Estimated by a model fitted to DFT

4H-SiC (space group P6₃mc, hexagonal), P_C-Pd_C; surrogate HSE06; complex binding energy (energy released on pairing) for neutral defects 1.58 eV
wurtzite GaN (space group P6₃mc, hexagonal), Y_Ga-Feᵢ; ML-HSE06; complex binding energy (energy released on pairing) for Y_Ga⁰ + Feᵢ⁺² → (Y_Ga–Feᵢ)⁺² 0.28 eV